Ca$_{6}$Cu$_{20}$In$_{3}$ (R$\bar{3}$m) by ML-DFT-r2SCAN -> bulk elastic modulus 84 GPa
Ca$_{2}$P$_{2}$O$_{7}$ (C2/m) by ML-DFT-r2SCAN -> bulk elastic modulus 101 GPa
Hg2Ta2O7 (Fd-3m) by ML-r²SCAN+rVV10 -> bulk elastic modulus 185 GPa
Zr4Mo3C2N2 (I4/mmm) by ML-DFT-r2SCAN -> bulk elastic modulus 246 GPa
Ba$_{18}$SrCa$_{7}$Ga$_{3}$ (Pmmm) by ML-DFT-r2SCAN -> bulk elastic modulus 11.5 GPa
LaMnCoC2 (I-4m2) by ML-DFT-r2SCAN -> bulk elastic modulus 156 GPa
TiBr$_{4}$·2H$_{2}$O (Pbcn) by ML-r²SCAN+rVV10 -> bulk elastic modulus 14.4 GPa
Pt$_{2}$In$_{3}$S (P$\bar{3}$m1) by ML-r²SCAN+rVV10 -> bulk elastic modulus 89 GPa
MnFeF$_{6}$ (P$\bar{3}$) by ML-r²SCAN+rVV10 -> bulk elastic modulus 33.5 GPa
Sc2MgRuC (P4/mmm) by ML-DFT-r2SCAN -> bulk elastic modulus 124 GPa
ScGeSi (Cmcm) by ML-r²SCAN+rVV10 -> bulk elastic modulus 96 GPa
Ta$_{3}$FeGe$_{2}$C (Pc) by ML-DFT-r2SCAN -> bulk elastic modulus 200 GPa
YCoGeO$_{5}$ (Pbam) by ML-DFT-r2SCAN -> bulk elastic modulus 204 GPa
NiRh2O4 (C2/c) by ML-r²SCAN+rVV10 -> bulk elastic modulus 199 GPa
Fr$_{2}$MnI$_{4}$ (P2$_{1}$/m) by ML-r²SCAN+U+rVV10 -> bulk elastic modulus 11.0 GPa
Zn7Cu14GePd2 (P-1) by ML-DFT-r2SCAN -> bulk elastic modulus 144 GPa